Machine-learning estimates, not calculations

estimated r²SCAN+rVV10 predicts that rhombohedral RbTmO2(10-11) on an orthorhombic Sr2PdO3(001) substrate has an ideal work of separation (W_sep) of 0.47 J/m².
estimated r²SCAN+rVV10 predicts that Li(110)/polar orthorhombic hafnia-type HfO2(100) (remark: this method failed a lab check: a work of adhesion's change between two substrates) has a separation work of 1.56 J/m².
estimated r²SCAN+rVV10 predicts that hexagonal Ti2AlC(0001) on a hexagonal YbSi2(11-20) substrate has an ideal work of separation (W_sep) of 3.25 J/m².
estimated r²SCAN+rVV10 predicts that monoclinic CuAl(11-2) on a hexagonal LiPd(10-10) substrate has an ideal work of separation (W_sep) of 3.22 J/m².
estimated r²SCAN+rVV10 predicts that P4132 Ta3Al2C(100) on Pmmn Cu3Al(001) has an ideal work of separation (W_sep) of 3.37 J/m².
estimated r²SCAN+rVV10 gives R-3m Y2C(0001) on Im-3m Fe(111) an ideal work of separation (W_sep) of 2.74 J/m².
estimated r²SCAN+rVV10 predicts that P63/mcm Y5Si3(10-10) on P63/mmc Ti(0001) has an ideal work of separation (W_sep) of 3.26 J/m².
estimated r²SCAN+rVV10 gives orthorhombic PtGe2(010) on a cubic Cu3TaSe4(100) substrate (remark: this method failed a lab check: work of separation) an ideal work of separation (W_sep) of 0.76 J/m².